Learned estimates of DFT results for known or invented materials (not first-principles results).

hexagonal Lu₂Fe₃O₇ (P6₃/mmc) | ML-r²SCAN | ω_p: 1.1 eV
monoclinic Ba₆Mn₄Cr₅O₂₂ (P2/m) | ML-r2SCAN+U+rVV10 | ΔE_f: -2.6 eV atom⁻¹